# Approximate values from a learned model for known or invented materials (not first-principles results)

crystal	symmetry	theory	ωp [eV]
CaHf2	#129	ML-r2SCAN	2.68